Neural-network predictions (not simulated directly):

With ML-r²SCAN, we obtain for Be and Ag on each other's sites in AgBe2GaS4 (space group I-42m) (charge: 0) a close anti-site pair energy of 0.34 eV.
With ML-r²SCAN, we obtain for Ni and Sc on each other's sites in Sc3NiC4 (space group Immm, #71) (charge: 0) a close anti-site pair energy of 3.82 eV.
Calculations on Ga and Y on each other's sites in Y6VGa3Sb4Pd2 (space group P6_3mc, #186) (charge: 0) with ML-r²SCAN+rVV10 yield a close anti-site pair energy of 2.99 eV.
With ML-r²SCAN, we obtain for Ga and Au on each other's sites in Au2CuGa (space group Amm2, #38) (charge: 0) a close anti-site pair energy of 0.34 eV.
Calculations on V and O on each other's sites in GeV2O7 (space group P2_1/c, #14) (charge: 0) with ML-r²SCAN yield a close anti-site pair energy of 7.79 eV.
Calculations on Ga and Mg on each other's sites in MgPdGa (space group P-62m, #189) (charge: 0) with ML-r²SCAN yield a close anti-site pair energy of 0.68 eV.
Calculations on Ca and Lu on each other's sites in CaLu4O7 (space group P-1, #2) (charge: 0) with ML-r²SCAN yield a close anti-site pair energy of 0.30 eV.
Calculations on Ho and Si on each other's sites in Ho3CuSiS7 (space group P6_3, #173) (charge: 0) with ML-r²SCAN yield a close anti-site pair energy of 4.04 eV.
With ML-r²SCAN, we obtain for Cu and Be on each other's sites in Cu2BeGeS4 (space group Pmn2_1, #31) (charge: 0) a close anti-site pair energy of 0.17 eV.
Calculations on In and Zn on each other's sites in Zn2Ni2In (space group P4/mbm) (charge: 0) with ML-r²SCAN yield a close anti-site pair energy of 0.39 eV.
Calculations on Ir and Au on each other's sites in AuIr5S8 (space group F-43m, #216) (charge: 0) with ML-r²SCAN yield a close anti-site pair energy of 0.63 eV.
With ML-r²SCAN, we obtain for Ga and Sr on each other's sites in Ba2SrIn19Ga (space group Amm2, #38) (charge: 0) a close anti-site pair energy of 1.04 eV.